According to ML-r2SCAN+rVV10, C7H5F5OTi (P-1) has a ΔE_f of -1.09 eV per atom.

At the ML-r2SCAN level, SrCo2Si (R-3m) shows a plasma frequency of 4.31 eV.

According to ML-r2SCAN, amorphous 46.7TiO2–19.8Al2O3–33.5SiO2 (mol%) (remark: a learned potential made the glass) has a DC dielectric constant of 10.7.

At the ML-r2SCAN+U level, a neutral cesium vacancy in CsMnO2 (P2/m) (Cs-rich) shows an E_form of 3.17 eV.

At the ML-r2SCAN+rVV10 level, Ca2CuScO3Se (001) (P4/nmm) shows a valence band maximum below the vacuum level of 5.05 eV.

According to ML-r2SCAN+rVV10, amorphous Si78H22 (ρ = 2.289 g/cm³) (remark: a learned potential made the glass) has a formation energy of 0.25 eV per atom.

At the ML-PBEsol+U, on the structure from r2SCAN+U level, Mg19CrO20 (P4_2/mmc) shows a high-frequency relative permittivity of 3.25.

At the ML model of a dielectric-dependent hybrid + spin-orbit coupling level, β-In0.25Ga1.75O3/β-Al1.25In0.25Ga0.5O3 on a (001) β-Al0.5In0.25Ga1.25O3 substrate (remark: this method failed a lab check) shows a barrier height for holes going from β-In0.25Ga1.75O3 to β-Al1.25In0.25Ga0.5O3 of 0.22 eV.

At the ML-r2SCAN with HSE06 band edges level, the LaOs2/SiGe(110) interface (remark: this method failed a lab check) shows an n-type Schottky barrier height of 0.65 eV.

According to ML-r2SCAN+rVV10 with HSE06 band edges, Zr5Si3(0001) deposited on LaOF(101) (remark: this method failed a lab check) has an n-type Schottky barrier height of 2.12 eV.

At the ML-r2SCAN+rVV10 level, Y4NCl6 (C2/c) shows a ΔE_f of -2.38 eV per atom.

At the ML-r2SCAN+rVV10 level, Cmcm Sr3Sn2O7(100) on I41/a HfGeO4(001) (remark: this method failed a lab check) shows a W_sep of 1.19 J/m^2.